Machine-learning estimates, not calculations

3C-SiC [F-43m], nearest-neighbor pair of interstitial Li and La replacing a Si atom / estimated HSE06 (remark: shallow levels aren't counted) / energy of the +1/0 transition above the valence band top 0.54 eV
wurtzite AlN, nearest-neighbour configuration of Fe on the Al sublattice and an extra Cr atom between lattice sites / surrogate HSE06 (remark: shallow levels aren't counted) / +1/0 charge-state transition energy above the VBM 2.82 eV
o-HfO2 [Pca21], Ca occupying one Hf site as a nearest neighbour of a single Ca atom replacing Hf / ML-predicted HSE06 (remark: shallow levels aren't counted) / location of ε(0/-2) above the valence band edge 1.2 eV
cubic In2O3, extra Co atom between lattice sites with the In_O substitutional defect as its nearest neighbour / estimated HSE06 (remark: shallow levels aren't counted) / thermodynamic +2/+1 level above the valence band 1.64 eV
α-quartz SiO2 [P3221], Ca_Si-Na_i complex / surrogate HSE06 (remark: shallow levels aren't counted) / location of ε(+1/0) above the valence band edge 1.57 eV
alpha-Al2O3 [R-3c], interstitial Co next to interstitial Cu / estimated HSE06 (remark: shallow levels aren't counted) / +2/+1 thermodynamic level (from VBM) 6.12 eV
diamond cubic silicon [Fd-3m], pair made of a substitutional Te dopant and interstitial vanadium / ML-estimated DFT-HSE06 (remark: shallow levels aren't counted) / (0/1+) CTL above the VBM 1.05 eV